Estimated by a model fitted to DFT

- I41/amd MoB(001) on P63/mmc K3Bi(10-11): estimated r2SCAN+rVV10 (remark: this method failed a lab check: work of separation) work of interfacial separation 0.9 J/m2
- Pm-3m ThRh3(100) on R-3m Sr2NI(0001): estimated r2SCAN+rVV10 (remark: this method failed a lab check: work of separation) work of interfacial separation 1.2 J/m2
- L12 TmIn3(110)/TiO2(110) (P4_2/mnm) junction: estimated r2SCAN+rVV10 (remark: this method failed a lab check: work of separation) work of interfacial separation 1.6 J/m2
- tetragonal Cr5B3(001)/fcc Cu(100) junction: estimated r2SCAN+rVV10 work of interfacial separation 4.1 J/m2
- tetragonal TaO2(110)/monoclinic As2Te3(100) junction: estimated r2SCAN+rVV10 (remark: this method failed a lab check: work of separation) work of interfacial separation 0.4 J/m2
- P-3m1 Sb2Te(0001) on P-421m AgYTe2(101): estimated r2SCAN+rVV10 (remark: this method failed a lab check: work of separation) work of interfacial separation 0.4 J/m2
- CsCl-type TbMg(100)/hexagonal LaGa2(0001) junction: estimated r2SCAN+rVV10 work of interfacial separation 2.5 J/m2
- bcc Cr(100)/cubic ZnSe(110) junction: estimated r2SCAN+rVV10 (remark: this method failed a lab check: work of separation) work of interfacial separation 1.4 J/m2
- trigonal Sb2Te(0001)/tetragonal CuMnAs(001) junction: estimated r2SCAN+rVV10 work of interfacial separation 1.4 J/m2
- hexagonal Cd(0001)/orthorhombic IrSi(101) junction: estimated r2SCAN+rVV10 work of interfacial separation 1.6 J/m2
- orthorhombic perovskite-structured LaInO3(100)/Hf(0001) interface: estimated r2SCAN+rVV10 (remark: this method failed a lab check: a work of adhesion's change between two substrates) work of separation (WoS) 3.9 J/m2
- Pnnm FeP2(010) on Cmc21 Si2N2O(110): estimated r2SCAN+rVV10 work of interfacial separation 2.2 J/m2
- tetragonal Mo5Si3(110)/orthorhombic BaCl2(100) junction: estimated r2SCAN+rVV10 (remark: this method failed a lab check: work of separation) work of interfacial separation 0.8 J/m2
- face-centered cubic Al(111)/B1 NdSb(100) junction: estimated r2SCAN+rVV10 work of interfacial separation 1.1 J/m2
- rhombohedral RbTbS2(0001)/monoclinic LaNbO4(22-1) junction: estimated r2SCAN+rVV10 work of interfacial separation 0.3 J/m2
- cubic Cu3TaS4(100)/orthorhombic Rb2S3(010) junction: estimated r2SCAN+rVV10 work of interfacial separation 0.9 J/m2